* Ca2 Ga2 Pd1 (space group I41/amd): ML-r2SCAN rigidity modulus 23.9 GPa
* C3 Mg2 Mn1 N6 (space group P-3m1): ML-r2SCAN rigidity modulus 33.5 GPa